Machine-learning estimates, not calculations

1. zinc-blende BN, nearest-neighbour pair of Zn at a site normally held by B and substitutional Be on the B site: ML-estimated HSE06 binding energy (positive if they attract) (Be_B(-1) + Zn_B(-1) → Be_B–Zn_B(-2)) -1.02 eV
2. m-HfO2, first-neighbour pair formed by an extra Cu atom between lattice sites and a vacant Hf site: ML-estimated HSE06 fixed-charge binding energy (q = -1) 4.41 eV
3. wurtzite GaN, Li replacing a Ga atom next to Sn at a Ga site: ML-HSE06 binding energy with pair and constituents neutral 3.23 eV
4. β-Ga2O3, nearest-neighbor pair of a Fe_Ga substitution and a Fe_Ga substitution: surrogate HSE06 binding energy with the Fermi level at the conduction band's bottom -0.33 eV